Values estimated by a neural network.

Formula & Symmetry & Case & Theory & Remark & Formation energy with Fermi level in mid gap [eV] \\
\hline
sodium metathioborate & R$\bar{3}$c & sulfur-site fluorine, in the growth that favours it most & ML-r2SCAN+rVV10 with HSE06 band edges & further charges may be stable & 1.67 \\
Ca$_{3}$SrGe$_{2}$ & Pmc2$_{1}$ & germanium-site iron, in the growth that favours it most & ML-r2SCAN with HSE06 band edges & further charges may be stable & 1.20 \\
Mg$_{2}$P$_{2}$Se$_{6}$ & R$\bar{3}$ & selenium-site arsenic, in the growth that favours it most & ML-r2SCAN+rVV10 with HSE06 band edges & further charges may be stable & 1.23 \\
CdCu$_{2}$SiTe$_{4}$ & I$\bar{4}$2m & copper-site iron, in the growth that favours it most & ML-r2SCAN+rVV10 with HSE06 band edges & further charges may be stable & 1.03 \\